InZnIO6 in #163 by ML-DFT (r2SCAN) -> estimated band gap 1.65 eV
BiTl8KTe6 in #87 by ML-r2SCAN+rVV10 -> compression modulus 28.2 GPa